ML-r²SCAN gives a-(B2O3)0.535(CaO)0.22(SiO2)0.205(Al2O3)0.039 (remark: a learned potential made the glass) a total dielectric constant (electronic + ionic) of 5.25.
ML-r²SCAN predicts that a-(Y2O3)0.481(TiO2)0.519 (remark: a learned potential made the glass) has a total dielectric constant (electronic + ionic) of 21.2.
ML-r²SCAN gives a-Si0.7Y0.17Sc0.13O0.553N0.865 (remark: a learned potential made the glass) a total dielectric constant (electronic + ionic) of 11.5.
ML-r²SCAN gives a-(SiO2)0.639(Al2O3)0.183(CaO)0.178 (remark: a learned potential made the glass) a total dielectric constant (electronic + ionic) of 6.17.